Fd-3m MgAl2O4(111) on R-3m Th3N4(0001); ML-r2SCAN+rVV10 (remark: this method failed a lab check); work of separation per unit area 2.4 J/m^2